ML-DFT (r2SCAN) predicts that Ga2Rh3Nb3 (space group Cmcm, no. 63) has a G of 60 GPa. ML-HSE06 + spin-orbit coupling predicts that AlAs0.5P0.5/In0.125Al0.875As on AlSb(001) (remark: this method failed a lab check) has a ΔE_v (AlAs0.5P0.5 relative to In0.125Al0.875As) of -0.08 eV. ML-r²SCAN+rVV10 predicts that the (100) face of CdBaS2 (space group Pna21, no. 33) (from the bulk band edges) has an ionization energy of 5.15 eV. ML-r²SCAN with HSE06's shift gives a-Sn–Zn–Al–O (14.7 at.% Sn, 13.9 at.% Zn, 11.2 at.% Al and 60.2 at.% O) (remark: a learned potential made the glass; this method failed a lab check) an estimated band gap energy by the Tauc method of 2.75 eV.